A fitted model's guesses for possibly hypothetical materials (not first-principles results)

Bismuth-site gallium in bismuth magnesium selenide Bi2MgSe4 in R-3m, #166 was studied in ML-HSE06 (remark: further charges may be stable), where its transition level ε(-1/0) measured from the VBM equals 1.02 eV.
Within ML-r2SCAN+rVV10 with HSE06 band edges, a film of SrSe(100) on Ca2GeO4(100) is found to have a valence-band edge of SrSe above that of Ca2GeO4 of 2.34 eV.
Within ML-HSE06, S on As's site in BaAs2 in Pc (remark: further charges may be stable) is found to have a transition level ε(0/+1) measured from the VBM of 0.57 eV.
RbSmSe2(0001) contacted by Ti5Si4(101) was studied in ML-r2SCAN+rVV10 with HSE06 band edges (remark: this method failed a lab check; 4f levels left out), where its n-type SBH equals 2.41 eV.
ZrGeBr4Cl2 in P1, #1 was studied in ML-r2SCAN, where its shear modulus of elasticity equals 4.33 GPa.
the KSGeN(112) surface in Pbcm, #57 was studied in an ML model of the study of adsorption in HSE06+D4 (starting from r2SCAN's structures), where its HSE06+D4 adsorption energy of hydrogen equals -0.26 eV.
Within ML-r2SCAN, the strontium tantalum oxide Sr2Ta5O9 in P4/mmm, #123 is found to have a plasma frequency of 3.17 eV.
Sc4O4(OH)2S in Cc, #9 was studied in ML-r2SCAN, where its bulk elastic modulus equals 111 GPa.